amorphous Si51Y19Mg18Al12 oxynitride with 76% N; ML-r2SCAN+rVV10 (remark: a learned potential made the glass); Young's modulus 172 GPa
Pd4Al3 (I4/mmm); ML-r2SCAN, quasi-harmonic to first order; mean linear thermal expansion at 300 K by r2SCAN 13 10⁻⁶/K
rhombohedral NiZrB₂O₆ (#148); ML-HSE06, on the structure from r2SCAN+U; electronic permittivity 3.6
BC2P (Pna21); ML-r2SCAN meta-GGA; bulk modulus 272 GPa